ML estimates for real and hypothetical materials (not calculations).

Formula	Symmetry	System	Functional	Result
MgZn$_{4}$Sn$_{4}$Te$_{6}$Br$_{6}$	P$\bar{1}$	(01$\bar{1}$) slab	ML-r²SCAN+rVV10	γ$_{surf}$ 0.2 J m⁻²
ScTh$_{3}$P$_{2}$O$_{3}$N	P3m1	-	ML-r²SCAN	effective hole mass 0.9 m_e